Estimated by a model fitted to DFT

crystal  theory  remark  result
Os(0001) in contact with diamond-structured C(110)  estimated r2SCAN+rVV10  this method failed its lab check  ideal work of separation (W_sep) 4.95 J m-2
Im-3m W(110)/P-3m1 PdTe2(0001) junction  estimated r2SCAN+rVV10  -  separation work 2.43 J m-2
Fm-3m Ni(111)/Cmcm ZrSi2(010) junction  estimated r2SCAN+rVV10  -  separation work 4.75 J m-2
Cmmm Ta5B6(010)/P2_1/c HfO2(11-1) junction  estimated r2SCAN+rVV10  this method failed a lab check: work of separation  separation work 1.85 J m-2
P6_3/mmc NiSb(10-10)/Pm-3m AuZn(100) junction  estimated r2SCAN+rVV10  -  separation work 1.72 J m-2
Fm-3m CdO(100)/P2/c ZnWO4(010) junction  estimated r2SCAN+rVV10  -  separation work 1.05 J m-2
Pm-3m YbIn(110)/F-43m GaN(110) junction  estimated r2SCAN+rVV10  this method failed a lab check: work of separation  separation work 1.78 J m-2
Pm-3m TbZn(100)/Pm-3m KZnF3(100) junction  estimated r2SCAN+rVV10  this method failed a lab check: work of separation  separation work 2.9 J m-2
Pm-3m ScAl3(110) on Fm-3m Tl2PtCl6(110)  estimated r2SCAN+rVV10  this method failed a lab check: work of separation  separation work 1.76 J m-2
Im-3m K(100)/Pnma Co2Si(001) junction  estimated r2SCAN+rVV10  -  separation work 1.06 J m-2
I4/mcm Mo2B(001)/Pm-3m LaMg(110) junction  estimated r2SCAN+rVV10  -  separation work 2.98 J m-2
Re(0001) in contact with NiSi(210)  estimated r2SCAN+rVV10  this method has passed no lab check, and failed one on pairs that react  ideal work of separation (W_sep) 3.91 J m-2
I4/mmm La2BiO2(101) on Fm-3m Ca(100)  estimated r2SCAN+rVV10  -  separation work 1.78 J m-2
P63/mmc Ti2GaN(0001) on Im-3m Cr(100)  estimated r2SCAN+rVV10  -  separation work 3.62 J m-2
Pnma GdGaO3(100)/Fm-3m SnTe(110) junction  estimated r2SCAN+rVV10  -  separation work 0.49 J m-2
I4/mmm TiAl3(001)/Pnma Sb2Se3(100) junction  estimated r2SCAN+rVV10  this method failed a lab check: work of separation  separation work 1.81 J m-2
P-3m1 Ti2O(01-11)/Fm-3m Ir2P(110) junction  estimated r2SCAN+rVV10  -  separation work 4.18 J m-2
Pnma IrSi(101) on F-43m ZnTe(110)  estimated r2SCAN+rVV10  this method failed a lab check: work of separation  separation work 1.05 J m-2
Fm-3m Pd(100) on P-3m1 Ta2C(0001)  estimated r2SCAN+rVV10  -  separation work 5.89 J m-2
R-3m Sb2Te3(0001)/F-43m CdS(111)A junction  estimated r2SCAN+rVV10  -  separation work 0.32 J m-2
Fm-3m LaMg3(100)/Fd-3m HfMo2(100) junction  estimated r2SCAN+rVV10  -  separation work 3.47 J m-2
Pm-3m Cu3Au(110)/Fm-3m Au(100) junction  estimated r2SCAN+rVV10  -  separation work 2.92 J m-2
P6/mmm ZrB2(0001) on P63mc BeO(0001)A  estimated r2SCAN+rVV10  this method failed a lab check: work of separation  separation work 3.13 J m-2
Fd-3m LaPt2(111)/Fm-3m CoSi2(111) junction  estimated r2SCAN+rVV10  -  separation work 2.85 J m-2